Estimates, from a fitted model

material=Er$_{0.03}$Dy$_{0.97}$NbO$_4$, property=ML-estimated direct gap, value=4.8 electron volts

material=ordered Al$_{0.4}$Ga$_{0.1}$In$_{0.5}$As, property=ML-estimated direct gap, value=1.1 electron volts

material=Ga$_5$NaS$_8$, property=ML-estimated direct gap, value=3.5 electron volts